Rough figures, taken from calculations and perturbed at random

Ge on La's site next to interstitial H in hexagonal La2O3 (P-3m1) was studied in approximate hybrid DFT (HSE06) (remark: the host may rearrange around Ge_La–H_i(0)), where its binding energy of the complex (energy released on pairing) for neutral pair from neutral constituents equals 3.26 eV.
Within approximate hybrid DFT (HSE06), the magnesium–silicon complex (Mg_Ga–Si_As) in GaAs is found to have a binding energy of the complex (energy released on pairing) for Mg_Ga′ + Si_As′ + h⁺ ⇌ (Mg_Ga-Si_As)′ of -0.26 eV.